{"compound": "amorphous Si48N37H15 at 2.465 g/cm³", "method": "ML-r2SCAN+rVV10", "remark": "a learned potential made the glass", "formation energy E_f [eV atom⁻¹]": -0.60}
{"compound": "RbPrCdS3", "space_group": "P63mc, no. 186", "method": "ML-r²SCAN", "hole effective mass mh* [m0]": 1.59}
{"compound": "Ta2Ag", "space_group": "P42/mnm, no. 136", "system": "(101) surface", "method": "ML-r²SCAN", "surface energy σ [J/m2]": 2.22}
{"compound": "Ca on amorphous Al2O3", "method": "ML-r²SCAN", "remark": "a learned potential made the glass; this method failed a lab check", "metal gate effective work function [eV]": 3.26}